Estimated by a model fitted to DFT

We ran ML-estimated r2SCAN+rVV10 on the R$\bar{3}$c Al$_{2}$O$_{3}$ (0001)/R$\bar{3}$m RbLuSe$_{2}$ (10$\bar{1}$4) interface and found that its ideal work of separation is 1.2 J/m^2. When the Fm$\bar{3}$m HfB$_{12}$ (100)/P4$_{1}$32 Ta$_{3}$Al$_{2}$C (100) interface is calculated with ML-estimated r2SCAN+rVV10, the ideal work of separation is 5.1 J/m^2. When P-3m1 CaZn2As2(0001) on Fm-3m SrS(100) is calculated with ML-estimated r2SCAN+rVV10, the ideal work of separation is 0.6 J/m^2. When the Pm$\bar{3}$m TbZn (100)/I4$_{1}$md NbP (103) interface is calculated with ML-estimated r2SCAN+rVV10, the ideal work of separation is 3.1 J/m^2. When C-terminated antiperovskite-structured Ti$_{3}$AlC (001) with a Pb (111) overlayer is calculated with ML-estimated r2SCAN+rVV10 (remark: this method has passed no lab check, and failed one on pairs that react), the ideal work of separation is 1.7 J/m^2. We ran ML-estimated r2SCAN+rVV10 on the I4/mcm Hf$_{2}$Ge (101)/Fm$\bar{3}$m NiSi$_{2}$ (111) interface and found that its ideal work of separation is 2.9 J/m^2. When Ni(111) on WO2(100) (tugarinovite structure) is calculated with ML-estimated r2SCAN+rVV10 (remark: this method has passed no lab check, and failed one on pairs that react), the ideal work of separation is 2.3 J/m^2. When the Pm$\bar{3}$n Nb$_{3}$Sn (111)/I4/mcm CoSn$_{2}$ (100) interface is calculated with ML-estimated r2SCAN+rVV10, the ideal work of separation is 2.7 J/m^2. When orthorhombic perovskite-structured SrSnO$_{3}$ (001) with a TiN (001) overlayer is calculated with ML-estimated r2SCAN+rVV10 (remark: this method failed a lab check: a work of adhesion's change between two substrates), the ideal work of separation is 2.1 J/m^2. We ran ML-estimated r2SCAN+rVV10 on the Im$\bar{3}$m W (100)/I$\bar{4}$2m V$_{3}$S (110) interface and found that its ideal work of separation is 6 J/m^2. We ran ML-estimated r2SCAN+rVV10 on the Fm$\bar{3}$m Ir$_{2}$P (100)/Cmcm Sr$_{2}$Ta$_{2}$O$_{7}$ (010) interface (remark: this method failed a lab check: work of separation) and found that its ideal work of separation is 1 J/m^2. We ran ML-estimated r2SCAN+rVV10 on Fm-3m Rh(110) on P63mc CdSe(10-10) (remark: this method failed a lab check: work of separation) and found that its ideal work of separation is 2 J/m^2.